Estimated by a model fitted to DFT

Compound, Functional, Remark, W_sep [J m-2]
rhombohedral sodium lutetium sulfide (10-14) on an orthorhombic strontium hafnate (001) substrate, estimated r2SCAN+rVV10, -, 0.94
film of silver(001) on C40-type vanadium disilicide (0001), estimated r2SCAN+rVV10, "this method has passed no lab check, and failed one on pairs that react", 2.13
tetragonal thulium oxyiodide (001) on a monoclinic bismuth tetratitanate (100) substrate, estimated r2SCAN+rVV10, -, 0.1
orthorhombic Pd7Se4(010) on a hexagonal LiPd(0001) substrate, estimated r2SCAN+rVV10, -, 2.48